Estimated by a model fitted to DFT

{"formula": "4H-silicon carbide", "sg": "P63mc", "case": "vacancy-assisted diffusion of substitutional As on Si sites, -1 charge state", "xc": "estimated DFT-r2SCAN", "migration barrier [eV]": 4.01}
{"formula": "cuprite cuprous oxide", "sg": "Pn-3m", "case": "Br_i migration, +1 charge state", "xc": "ML-DFT-HSE06", "migration barrier [eV]": 0.49}
{"formula": "zinc-blende gallium phosphide", "sg": "F-43m", "case": "vacancy-assisted diffusion of substitutional O on P sites, +2 charge state", "xc": "estimated DFT-r2SCAN", "migration barrier [eV]": 2.66}
{"formula": "wurtzite beryllium oxide", "sg": "P63mc", "case": "vacancy-assisted diffusion of substitutional C on Be sites, -2 charge state", "xc": "ML-estimated DFT-HSE06", "migration barrier [eV]": 2.51}
{"formula": "fluorite-type cobalt disilicide", "sg": "Fm-3m", "case": "vacancy-assisted diffusion of substitutional B on Co sites", "xc": "ML-predicted DFT-r2SCAN", "migration barrier [eV]": 2.45}
{"formula": "CaF2", "sg": "Fm-3m", "case": "Mo migration by the interstitial mechanism, fluorite-type, charge +4", "xc": "ML-predicted DFT-r2SCAN", "migration barrier [eV]": 2.46}
{"formula": "WS2", "sg": "P63/mmc", "case": "Cr migration by the interstitial mechanism, bulk 2H, charge +2", "xc": "ML-predicted DFT-r2SCAN", "migration barrier [eV]": 0.9}
{"formula": "zinc-blende cadmium telluride", "sg": "F-43m", "case": "vacancy-assisted diffusion of substitutional B on Cd sites, -3 charge state", "xc": "ML-DFT-r2SCAN", "migration barrier [eV]": 1.89}
{"formula": "YOF", "sg": "R-3m", "case": "La migration by the interstitial mechanism, rhombohedral, charge +3", "xc": "ML-estimated DFT-r2SCAN", "migration barrier [eV]": 2.33}
{"formula": "diamond-cubic germanium", "sg": "Fd-3m", "case": "C_i migration, -2 charge state", "xc": "ML-predicted DFT-r2SCAN", "migration barrier [eV]": 0.62}
{"formula": "polar orthorhombic hafnium oxide", "sg": "Pca21", "case": "vacancy-assisted diffusion of substitutional Fe on Hf sites, neutral", "xc": "ML-predicted DFT-HSE06", "migration barrier [eV]": 2.93}
{"formula": "zinc-blende ZnTe", "sg": "F-43m", "case": "Al_i migration, +1 charge state", "xc": "estimated DFT-HSE06", "migration barrier [eV]": 1}
{"formula": "θ-alumina", "sg": "C2/m", "case": "Re_i migration, +3 charge state", "xc": "estimated DFT-r2SCAN", "migration barrier [eV]": 1.58}
{"formula": "hcp titanium", "sg": "P63/mmc", "case": "vacancy-assisted diffusion of substitutional Mn on Ti sites", "xc": "estimated DFT-r2SCAN", "migration barrier [eV]": 0.73}
{"formula": "zinc-blende ZnSe", "sg": "F-43m", "case": "vacancy-assisted diffusion of substitutional F on Se sites, -1 charge state", "xc": "estimated DFT-r2SCAN", "migration barrier [eV]": 2.34}
{"formula": "diamond-cubic silicon", "sg": "Fd-3m", "case": "Cd_i migration, +1 charge state", "xc": "ML-predicted DFT-r2SCAN", "migration barrier [eV]": 0.69}
{"formula": "bulk 2H-tungsten diselenide", "sg": "P63/mmc", "case": "interstitial vanadium diffusion, +2 charge state", "xc": "ML-DFT-r2SCAN", "migration barrier [eV]": 1.52}
{"formula": "diamond-cubic carbon", "sg": "Fd-3m", "case": "Be_i migration, +2 charge state", "xc": "ML-DFT-r2SCAN", "migration barrier [eV]": 1.12}
{"formula": "rhombohedral lithium tantalate", "sg": "R3c", "case": "Sn_i migration, +4 charge state", "xc": "ML-DFT-r2SCAN", "migration barrier [eV]": 3.1}
{"formula": "wurtzite zinc oxide", "sg": "P63mc", "case": "vacancy-assisted diffusion of substitutional Mn on Zn sites, +3 charge state", "xc": "ML-estimated DFT-r2SCAN", "migration barrier [eV]": 1.89}
{"formula": "α-quartz germanium dioxide", "sg": "P3121", "case": "P_i migration, +3 charge state", "xc": "ML-predicted DFT-HSE06", "migration barrier [eV]": 1.54}
{"formula": "monoclinic zirconia", "sg": "P21/c", "case": "Y_i migration, +3 charge state", "xc": "estimated DFT-HSE06", "migration barrier [eV]": 2.19}
{"formula": "TiN", "sg": "Fm-3m", "case": "Ru migration by the vacancy mechanism, rock-salt, on N's site, paired with a vacancy of N", "xc": "ML-estimated DFT-r2SCAN", "migration barrier [eV]": 3.79}
{"formula": "zinc-blende boron arsenide", "sg": "F-43m", "case": "vacancy-assisted diffusion of substitutional Nb on B sites, neutral", "xc": "estimated DFT-HSE06", "migration barrier [eV]": 3.78}